compound & symmetry & case & theory & remark & result \\
\hline
a-SiO$_{2}$–Y$_{2}$O$_{3}$–Li$_{2}$O (80.2 mol% SiO$_{2}$, 15 mol% Y$_{2}$O$_{3}$, 4.8 mol% Li$_{2}$O) & - & - & ML-r²SCAN+rVV10 & a learned potential made the glass & density 3.1 g/cm³ \\
monoclinic C$_{2}$H$_{4}$N$_{3}$O$_{4}$PZn & C2/c, No. 15 & - & ML-r²SCAN & - & electron effective mass 7 electron masses \\
CdTe/Zn0.1875Mg0.8125Te on CdS0.25Te0.75(001) & - & - & ML-HSE06 + spin-orbit coupling & this method failed a lab check & electron barrier from the first layer into the second 0.9 eV \\
rhombohedral Bi & R$\bar{3}$m, No. 166 & dilute Y impurity & ML-r²SCAN+rVV10 & - & heat of solution from its element -0.8 eV \\
TaCu3Si2 & Pmn21 & - & ML-r²SCAN, quasi-harmonic to first order & - & mean linear thermal expansion at 300 K by r2SCAN 11 10⁻⁶/K \\
Zn0.1875Cd0.8125S0.625Se0.375/In0.5Al0.375Ga0.125As0.9375P0.0625 on GaAs(001) & - & - & ML-HSE06 + spin-orbit coupling & this method failed a lab check & electron barrier from the first layer into the second 0.5 eV \\
interface between MoNi$_{3}$ and InAlP$_{2}$(110) & - & - & ML-r²SCAN with HSE06 band edges & this method failed a lab check & electron barrier 1.0 eV \\
MgCu$_{2}$(111) (Fd$\bar{3}$m)/Na$_{2}$PtO$_{2}$(001) (Immm) contact & - & - & ML-r²SCAN+rVV10 with HSE06 band edges & this method failed a lab check & electron barrier 1.2 eV \\